Machine-learning estimates for known or invented materials:

According to ML-r2SCAN, Pt$_{3}$Ir$_{9}$Al$_{4}$Sr$_{16}$ (Pmn2$_{1}$) has an elastic anisotropy (universal index) of 0.247.

According to ML-r2SCAN, Co$_{5}$ScP (P4/mmm) has an elastic anisotropy (universal index) of 0.56.

At the ML-r2SCAN level, Zr2ScAl6 (P6/mmm) shows an elastic anisotropy (universal index) of 0.214.

According to ML-r2SCAN, ZrSi10Ni7Pt2 (P21/m) has an elastic anisotropy (universal index) of 0.57.